# Predictions of a model fitted to DFT for real and hypothetical materials (not calculations)

Tb2SnO4Se (Pbcm) was studied in ML-r²SCAN shifted to the HSE06 gap, where its direct absorption coefficient at 589 nm equals 0.1 per μm.